Q: What does ML-r2SCAN+rVV10 give for SbSe₂ [C2/m, No. 12] (at 300 K)?
A: The lattice thermal conductivity κ_pure of isotopically pure material is 1.34 W/mK.

Q: What does ML-r²SCAN give for Na2Te2O7 [Cmce] (at 300 K)?
A: The lattice thermal conductivity κ_pure of isotopically pure material is 3.03 W/mK.

Q: What does ML-r2SCAN+rVV10 give for Ca₂InGaS₅ (calcium indium gallium sulfide) [Cmc2₁, No. 36] (at 300 K)?
A: The lattice thermal conductivity κ_pure of isotopically pure material is 1.58 W/mK.

Q: What does ML-r²SCAN give for LaOF [P6̄m2, No. 187] (at 300 K)?
A: The lattice thermal conductivity κ_pure of isotopically pure material is 8.5 W/mK.

Task: estimate the ML-r²SCAN result for In₄Rh₂O₉ (indium rhodium oxide) [C2/m, No. 12].
Answer: average lattice thermal conductivity κ_L at 300 K without isotope scattering (Boltzmann transport equation, r2SCAN) 13.2 W/mK

Task: estimate the ML-r²SCAN result for TlCuPTeSe₂ [R32, No. 155] (at 300 K).
Answer: lattice thermal conductivity κ_pure of isotopically pure material 0.310 W/mK

Task: estimate the ML-r²SCAN result for BeAlAsTe [P6₃mc, No. 186] (at 300 K).
Answer: lattice thermal conductivity κ_pure of isotopically pure material 57 W/mK

Q: What does ML-r2SCAN+rVV10 give for TbDy₃S₄O₂ [C2/m, No. 12]?
A: The average lattice thermal conductivity κ_L at 300 K without isotope scattering (Boltzmann transport equation, r2SCAN) is 4.6 W/mK.

Q: What does ML-r2SCAN+U give for AgNiFeF6 [P-31c] (at 300 K)?
A: The lattice thermal conductivity κ_pure of isotopically pure material is 2.01 W/mK.

Task: estimate the ML-r²SCAN result for Mg₂TiBeAg₂Te₆ [Cm, No. 8].
Answer: average lattice thermal conductivity κ_L at 300 K without isotope scattering (Boltzmann transport equation, r2SCAN) 1.34 W/mK

Q: What does ML-r2SCAN+U give for ThFe₃(PO₄)(SO₄)(OH)₆ [R3m, No. 160] (at 300 K)?
A: The lattice thermal conductivity κ_pure of isotopically pure material is 2.11 W/mK.

Task: estimate the ML-r²SCAN result for SrSO₄ [Pnma, No. 62].
Answer: average lattice thermal conductivity κ_L at 300 K without isotope scattering (Boltzmann transport equation, r2SCAN) 1.26 W/mK

Task: estimate the ML-r2SCAN+rVV10 result for BaMn₂Bi₂ intermetallic [I4/mmm, No. 139] (at 300 K).
Answer: lattice thermal conductivity κ_pure of isotopically pure material 1.77 W/mK

Q: What does ML-r2SCAN+rVV10 give for Mg₂Sn₂SbP₃ [C2, No. 5] (at 300 K)?
A: The lattice thermal conductivity κ_pure of isotopically pure material is 11.0 W/mK.

Q: What does ML-r²SCAN give for TaNbRh₂Sn₂ intermetallic [P4̄, No. 81] (at 300 K)?
A: The lattice thermal conductivity κ_pure of isotopically pure material is 13.8 W/mK.

Task: estimate the ML-r²SCAN result for CaZn₁₆SiAg₂Se₂S₁₈ [Pm, No. 6] (at 300 K).
Answer: lattice thermal conductivity κ_pure of isotopically pure material 2.15 W/mK

Task: estimate the ML-r²SCAN result for C₅H₆FN₃O₃ [P2₁/m, No. 11] (at 300 K).
Answer: lattice thermal conductivity κ_pure of isotopically pure material 1.72 W/mK

Task: estimate the ML-r²SCAN result for Ca₂Hf₇O₁₆ (calcium hafnium oxide) [R3̄, No. 148] (at 300 K).
Answer: lattice thermal conductivity κ_pure of isotopically pure material 4.7 W/mK

Task: estimate the ML-r²SCAN result for La15Y5As16Ir4 [C2] (temperature: 300).
Answer: average lattice thermal conductivity κ_L at 300 K without isotope scattering (Boltzmann transport equation, r2SCAN) 1.80 W/mK

Q: What does ML-r²SCAN give for Li2Ga2Se2S3 [C2/m]?
A: The average lattice thermal conductivity κ_L at 300 K without isotope scattering (Boltzmann transport equation, r2SCAN) is 3.04 W/mK.

Q: What does ML-r²SCAN give for NaB₃O₅ [Cmc2₁, No. 36] (at 300 K)?
A: The lattice thermal conductivity κ_pure of isotopically pure material is 3.7 W/mK.

Task: estimate the ML-r²SCAN result for Be₂TeSe [Cmmm, No. 65] (temperature: 300).
Answer: average lattice thermal conductivity κ_L at 300 K without isotope scattering (Boltzmann transport equation, r2SCAN) 42 W/mK

Task: estimate the ML-r²SCAN result for ZrBe₃O₆ (zirconium beryllium oxide) [P6₃22, No. 182] (temperature: 300).
Answer: average lattice thermal conductivity κ_L at 300 K without isotope scattering (Boltzmann transport equation, r2SCAN) 15.0 W/mK

Task: estimate the ML-r²SCAN result for MgIn3SnP5 [C2221] (temperature: 300).
Answer: average lattice thermal conductivity κ_L at 300 K without isotope scattering (Boltzmann transport equation, r2SCAN) 25.1 W/mK